Estimates, from a fitted model

compound | ML-estimated fundamental band gap [eV]
In$_2$Ga$_2$SbAs$_3$: 0.53
Cu$_2$GeSe$_{2.57}$S$_{0.43}$: 1.02
K$_3$Ta$_2$SbS$_{11}$: 2.13
In$_{1.24}$Ga$_{0.76}$HgSe$_4$: 1.66
Ba$_{3.25}$Mg$_{0.75}$GaN$_3$O: 1.88
ZnSc2S2.3Se1.7: 1.72
Cs$_2$LiSnCl$_6$: 2.36
Ba0.94Eu0.06Na2SnS4: 2.86
Cu$_2$CdGeO$_4$: 1.54
monoclinic K$_{0.15}$Na$_{0.85}$EuSiS$_4$ (#4): 1.79
Sr$_3$SO$_2$: 4.29
Sr$_2$Sn$_2$WO$_9$: 3.70
SrNd$_2$MoO$_7$: 2.97
LaMgAsO: 1.87
NaCu2AsSe4 (Pmn21): 1.39
La$_4$N$_2$S$_2$Se: 2.03
Cu$_2$Se$_{0.95}$S$_{0.05}$: 1.36
Sn$_{0.08}$Ge$_{0.92}$S$_2$: 3.26
Cu$_2$ZnSn$_{0.42}$Ge$_{0.58}$S$_4$: 1.83
Na2TeF6 (Fm-3m): 5.20
AgInGa$_4$S$_8$: 2.73
Nd$_4$Te$_{0.6}$Se$_{2.4}$O$_4$: 2.01
MgAs$_2$Sn: 1.11
Sr$_4$Ge$_{0.2}$Si$_{0.8}$N$_4$: 1.86